README: all listed values are machine-learned estimates of what the stated method would give and should not be cited as calculations or measurements. Some random noise has been added.

Property: binding energy (positive if they attract) (between neutral defects); system: the Zn-Zn pair (Zn_i–Zn_i) in zinc-blende ZnTe; ML-estimated DFT-HSE06 value: 0.5 eV.
For the complex formed by a H interstitial and a B interstitial in α-SnO, ML-estimated DFT-HSE06 gives the pairing energy for neutral pair from neutral constituents (positive = bound) as 1.4 eV.
Going by ML-estimated DFT-HSE06, the binding energy for the first-neighbour pair formed by chromium occupying one W site and substitutional fluorine on the Se site in monolayer WSe2 (remark: all defects neutral) should be about 1.9 eV.
The ML-estimated DFT-HSE06 data give the E_bind (neutral defects, isolated defects minus complex) for interstitial Cr next to interstitial vanadium in rutile TiO2 (P42/mnm) as 0.1 eV.
Here the binding energy (positive if they attract) (between neutral defects) for Zn on Zr's site next to interstitial S in monoclinic ZrO2 (P21/c) is given by ML-estimated DFT-HSE06 as 2.98 eV.
Applied to the Se_O-Sb_O associate in ZrSiO₄ (I4₁/amd), ML-estimated DFT-HSE06 gives the binding energy (positive if they attract) (between neutral defects) as 1.16 eV.
In the case of Sc(i)-Zr(Ti) in anatase titanium dioxide (I41/amd), the binding energy (positive if they attract) (between neutral defects) from ML-estimated DFT-HSE06 is 0.5 eV.
For a carbon-on-arsenic substitution next to the silver interstitial in cubic AsB (#216), ML-estimated DFT-HSE06 gives the complex binding energy (energy cost of separating the pair) for neutral pair from neutral constituents as 2.9 eV.
Here the pairing energy (isolated defects minus complex) for neutral defects for the N-vacancy pair (N_i–v_In) in CuAu-type In0.5Ga0.5As (modeled as an ordered alloy) is given by ML-estimated DFT-HSE06 as 1.7 eV.
Property: E_b (neutral defects, > 0 is attractive); system: H incorporated on the O sublattice next to F incorporated on the O sublattice in hafnon (HfSiO4); ML-estimated DFT-HSE06 value: about 3.3 eV.
We report the ML-estimated DFT-HSE06 association energy (positive if bound) for neutral pair from neutral constituents for a defect pair of a B atom occupying a La lattice site and a Mo atom occupying a La lattice site in A-lanthanum sesquioxide as 0.6 eV.
The ML-estimated DFT-HSE06 number for the binding energy (positive if they attract) (between neutral defects) of Se on O's site next to interstitial Pd in wurtzite ZnO (P63mc) is 0.3 eV.
